At the ML-r²SCAN shifted to the HSE06 gap level, K6Zr2Ti6MnO21 (space group P21/m) shows an onset of direct absorption at 1 per μm of 3.70 eV.
According to ML-r²SCAN+rVV10 shifted to the HSE06 gap, Cl3Cs4F (space group Cmmm) has an onset of direct absorption at 1 per μm of 6.41 eV.
At the ML-r²SCAN shifted to the HSE06 gap level, Bi3O9TaTi (space group P2_1) shows an onset of direct absorption at 1 per μm of 4.40 eV.
At the ML-r²SCAN+rVV10 shifted to the HSE06 gap level, AuI6Tl (space group P-1) shows an onset of direct absorption at 1 per μm of 1.48 eV.
According to ML-r²SCAN shifted to the HSE06 gap, GaO6Rb3Sb2 (space group P312) has an onset of direct absorption at 1 per μm of 4.32 eV.
At the ML-r²SCAN+rVV10 shifted to the HSE06 gap level, C12H14BiCl2N2 (space group P21/c) shows an onset of direct absorption at 1 per μm of 3.89 eV.
At the ML-r²SCAN shifted to the HSE06 gap + spin-orbit coupling level, LiSnI3 (space group Cmcm) shows an onset of direct absorption at 1 per μm of 2.40 eV.
At the ML-r²SCAN shifted to the HSE06 gap + spin-orbit coupling level, AlBiO4Sr (space group P2_1/m) shows an onset of direct absorption at 1 per μm of 3.88 eV.
At the ML-r²SCAN+rVV10 shifted to the HSE06 gap level, Zn3SbBr2Cl (space group Pm) shows an onset of direct absorption at 1 per μm of 2.24 eV.
At the ML-r²SCAN shifted to the HSE06 gap level, Mg6CrN5 (space group Pbcm) shows an onset of direct absorption at 1 per μm of 1.93 eV.
At the ML-r²SCAN+rVV10 shifted to the HSE06 gap level, C9H9ClO2 (space group P-1) shows an onset of direct absorption at 1 per μm of 4.09 eV.
According to ML-r²SCAN shifted to the HSE06 gap, CoNa5O2Se (space group P4/mmm) has an onset of direct absorption at 1 per μm of 2.61 eV.